Machine-learning estimates, not calculations

estimated r²SCAN+rVV10 gives PdAs2(110) on a BiInO3(010) substrate (remark: this method failed a lab check: work of separation) a work per unit area to separate the interface into two free surfaces of 1.07 J m-2.
estimated r²SCAN+rVV10 predicts that CoPt(001) on an YPt2(111) substrate has a work per unit area to separate the interface into two free surfaces of 3.95 J m-2.
estimated r²SCAN+rVV10 gives AgGaS2(101) on an AlInAs2(100) [zincblende (110)] substrate a work per unit area to separate the interface into two free surfaces of 1.06 J m-2.
estimated r²SCAN+rVV10 predicts that R-3m AgScO2(0001) on Fm-3m SnF3(111) has a work per unit area to separate the interface into two free surfaces of 1.22 J m-2.